Machine-learning estimates, not calculations

Fm-3m Al(111) on Pm-3m ZrRu(111) by estimated r2SCAN+rVV10 → work of separation 4.52 J m-2
P-31m Ta2N(10-10) on P63/mmc Tm(10-10) by estimated r2SCAN+rVV10 → work of separation 3.58 J m-2
erbium oxyselenide (01-11) (P-3m1)/silicon(100) (Fd-3m) interface by estimated r2SCAN+rVV10 → work of separation 1.44 J m-2
yttrium tetraboride (100) (P4/mbm)/silver subfluoride (10-10) (P-3m1) interface by estimated r2SCAN+rVV10 → work of separation 2.39 J m-2
ThGe(100) (Fm-3m)/Sr3As4(110) (Fdd2) interface by estimated r2SCAN+rVV10 (remark: this method failed a lab check: work of separation) → work of separation 1.11 J m-2
copper(100) (Fm-3m)/barium metaniobate (001) (C222_1) interface by estimated r2SCAN+rVV10 (remark: this method failed a lab check: work of separation) → work of separation 1.14 J m-2
dizirconium silicide (211) (I4/mcm)/dihafnium silicide (211) (I4/mcm) interface by estimated r2SCAN+rVV10 → work of separation 3.83 J m-2
P42/n Hf3Ge(100) on Pm-3m ErMg(100) by estimated r2SCAN+rVV10 → work of separation 2.91 J m-2
Pd(111) on ZnAl2O4(001) (spinel structure) by estimated r2SCAN+rVV10 (remark: this method failed a lab check: a work of adhesion's change between two substrates) → work of separation 1.14 J m-2
sodium oxide (111) (Fm-3m)/Ca3AsN(110) (Pnma) interface by estimated r2SCAN+rVV10 → work of separation 0.83 J m-2
Gd3NbO7(100) (Cmcm)/lanthanum zirconate (110) (Fd-3m) interface by estimated r2SCAN+rVV10 → work of separation 2.05 J m-2
Fm-3m Ir(111) on P4/nmm SnO(001) by estimated r2SCAN+rVV10 (remark: this method failed a lab check: work of separation) → work of separation 2.06 J m-2
scandium monoselenide (100) (Fm-3m)/thulium oxyiodide (001) (P4/nmm) interface by estimated r2SCAN+rVV10 (remark: this method failed a lab check: work of separation) → work of separation 0.78 J m-2
YPd3(111) (Pm-3m)/ThRh3(100) (Pm-3m) interface by estimated r2SCAN+rVV10 → work of separation 3.43 J m-2
Rh(001) on MgO(001) (rock salt structure) by estimated r2SCAN+rVV10 (remark: this method failed a lab check: a work of adhesion's change between two substrates) → work of separation 1.18 J m-2
gallium(010)/platinum silicide (111) (MnP type) by estimated r2SCAN+rVV10 (remark: this method has passed no lab check, and failed one on pairs that react) → work of separation 2.18 J m-2
RbHoSe2(11-20) (R-3m)/lanthanum oxytelluride (101) (I4/mmm) interface by estimated r2SCAN+rVV10 → work of separation 0.81 J m-2
iron platinum (001) (P4/mmm)/Bi2TeO6(010) (Cmce) interface by estimated r2SCAN+rVV10 (remark: this method failed a lab check: work of separation) → work of separation 2.74 J m-2
Mn2Au(001) (I4/mmm)/yttrium disilicide (10-11) (P6/mmm) interface by estimated r2SCAN+rVV10 → work of separation 2.59 J m-2
beryllium sulfide (111)A (F-43m)/lead iodide (0001) (P6_3mc) [4H polytype] interface by estimated r2SCAN+rVV10 → work of separation 0.26 J m-2
lead(111) (Fm-3m)/SnF3(110) (Fm-3m) interface by estimated r2SCAN+rVV10 (remark: this method failed a lab check: work of separation) → work of separation 0.42 J m-2
ruthenium(10-11) (P6_3/mmc)/potassium magnesium fluoride (110) (Pm-3m) interface by estimated r2SCAN+rVV10 (remark: this method failed a lab check: work of separation) → work of separation 0.67 J m-2
Pnma Ir3Si4(100) on Im-3m Na(110) by estimated r2SCAN+rVV10 → work of separation 1.51 J m-2
PtCoO2(0001) (R-3m)/Zr3AlN(001) (Cmcm) interface by estimated r2SCAN+rVV10 → work of separation 6.25 J m-2
TiGa3(112) (I4/mmm)/Bi2Te2Se(0001) (R-3m) interface by estimated r2SCAN+rVV10 (remark: this method failed a lab check: work of separation) → work of separation 0.68 J m-2
Fd-3m YNi2(111) on Pm-3m TbZn(110) by estimated r2SCAN+rVV10 → work of separation 2.67 J m-2
zinc selenide (110) (F-43m)/lanthanum lutetium oxide (100) (Pnma) interface by estimated r2SCAN+rVV10 → work of separation 1.23 J m-2
Pm-3m Po(100) on P63/mmc Hf(0001) by estimated r2SCAN+rVV10 → work of separation 2.7 J m-2
Pm-3m NiAl(110) on P63mc CdS(10-10) by estimated r2SCAN+rVV10 (remark: this method failed a lab check: work of separation) → work of separation 1.17 J m-2
ruthenium(10-10) (P6_3/mmc)/Cu3Au(100) (Pm-3m) interface by estimated r2SCAN+rVV10 → work of separation 4.1 J m-2
niobium gallium carbide (0001) (P6_3/mmc)/calcium telluride (100) (Fm-3m) interface by estimated r2SCAN+rVV10 (remark: this method failed a lab check: work of separation) → work of separation 1.46 J m-2
rhodium silicide (100) (P2_13)/molybdenum disilicide (001) (I4/mmm) interface by estimated r2SCAN+rVV10 → work of separation 3.25 J m-2